Provenance: each value below was estimated by a machine-learned model emulating the named method, and none was calculated or measured. Some random noise has been added.

With the ML-predicted HSE06 functional, the incremental binding energy (separate cluster and interstitial minus the combined complex, all neutral) for the vacancy-dopant cluster Sb3V in germanium (Ge) after capturing the O_i defect works out to 1.4 eV.
At the ML-predicted HSE06 level, the complex binding energy (positive means attraction) for neutral defects for the hydrogen-nitrogen pair (H$_\text{Ge}$–N$_\text{Ge}$) in diamond-cubic Ge (Fd$\bar{3}$m, No. 227) is 1.70 eV.
Within the ML-predicted HSE06 approximation, the Eb for neutral defects (positive means attraction) for the copper-indium pair (Cu_Ge–In_Ge) in α-germanium takes the value 0.5 eV.
The binding energy Eb (neutral pair from neutral constituents, > 0 is attractive) obtained with ML-predicted HSE06 for Re on Si's site next to Zn on Si's site in zinc-blende SiGe (F-43m, an ordered alloy) is 0.54 eV.
The ML-predicted HSE06 prediction for the binding energy (neutral pair from neutral constituents, energy cost of separating the pair) of substitutional Ru paired with a Li interstitial (Ru(Si)–Li(i)) in Si (silicon) is 1.55 eV.
